Machine-learning estimates, not calculations

GaAs, nearest-neighbor As_{i}–F_{i} pair
functional: ML-HSE06
binding energy of the complex (energy released on pairing) for (As_{i}-F_{i})[−1] from As_{i}[0] + F_{i}[−1]: 0.44 eV

alpha-Al2O3, nearest-neighbor Cu_{Al}–Mg_{Al} pair
functional: ML-estimated HSE06
binding energy of the complex (energy released on pairing) for (Cu_{Al}-Mg_{Al})[−3] from Cu_{Al}[−2] + Mg_{Al}[−1]: -0.82 eV